Approximate values: calculated results with some random noise added.

In the approximate r2SCAN meta-GGA description of a crystalline Hf$_3$TaN$_4$/HfO$_2$ stack, interfacial oxygen 7 nm⁻² (remark: a learned potential made the glass), the work of adhesion W$_{ad}$ for rigid separation is 5.60 J m⁻².
[approximate r2SCAN meta-GGA] The work of adhesion W$_{ad}$ for rigid separation for a largely disordered AlCu/ZrO$_2$ stack, interfacial oxygen 4.5 nm⁻² (remark: a learned potential made the glass) is about 3.50 J m⁻².
We consider a crystalline ZrN/HfSiO$_4$ stack, interfacial oxygen 7 nm⁻² (remark: a learned potential made the glass), for which the approximate r2SCAN meta-GGA work of adhesion W$_{ad}$ for rigid separation is about 2.7 J m⁻².
The predicted work of adhesion W$_{adh}$ for rigid separation for Ru(11$\bar{2}$0)/1L WSSe (S side down), using approximate r2SCAN+rVV10, is about 1.90 J m⁻².
What does approximate r2SCAN meta-GGA give for the work of adhesion W$_{ad}$ for rigid separation of largely disordered Tl on amorphous HfO2 with 4.5 O/nm² between them (remark: a learned potential made the glass)? 2.0 J m⁻².
The approximate r2SCAN+rVV10 number for the work of adhesion W$_{adh}$ for rigid separation of Ru(11$\bar{2}$0)/1L SnS (remark: the sheet didn't stay whole) is about 3.99 J m⁻².
The table lists the approximate r2SCAN meta-GGA work of adhesion W$_{ad}$ for rigid separation for Ta3Ti on amorphous ZrO2 (remark: a learned potential made the glass) as about 3.37 J m⁻².
The table lists the approximate r2SCAN+rVV10 work of adhesion W$_{adh}$ for rigid separation for monolayer PtTe2 on TiTe2 as about 0.4 J m⁻².
Entry for Re(0001)/1L WSi$_2$N$_4$: approximate r2SCAN+rVV10 work of adhesion W$_{adh}$ for rigid separation = about 0.52 J m⁻².
Result for NbS$_2$/1L MoSSe (S side down), approximate r2SCAN+rVV10 level, work of adhesion W$_{adh}$ for rigid separation: about 0.38 J m⁻².
The work of adhesion W$_{adh}$ for rigid separation obtained with approximate r2SCAN+rVV10 for monolayer MoSe2 on VN(100) is about 0.5 J m⁻².
The table lists the approximate r2SCAN meta-GGA work of adhesion W$_{ad}$ for rigid separation for crystalline Pt3W on amorphous HfO2 with 4.5 O/nm² between them (remark: a learned potential made the glass) as 2.2 J m⁻².
Our approximate r2SCAN+rVV10 estimate of the work of adhesion W$_{adh}$ for rigid separation for ZrSiTe/1L SnS$_2$ is 0.24 J m⁻².
For the work of adhesion W$_{ad}$ for rigid separation for a largely disordered Ni$_3$Sr/Al$_2$O$_3$ stack, interfacial oxygen 2 nm⁻² (remark: a learned potential made the glass), the approximate r2SCAN meta-GGA value is about 2.81 J m⁻².
Our approximate r2SCAN+rVV10 estimate of the work of adhesion W$_{adh}$ for rigid separation for Mg(0001)/1L Sb$_2$Te$_3$ is 0.48 J m⁻².
In this work, the work of adhesion W$_{adh}$ for rigid separation for monolayer BiOI on TaN(100) at the approximate r2SCAN+rVV10 level is about 0.5 J m⁻².
Next is monolayer h-BN on Mo(100), where approximate r2SCAN+rVV10 puts the work of adhesion W$_{adh}$ for rigid separation at about 1.37 J m⁻².
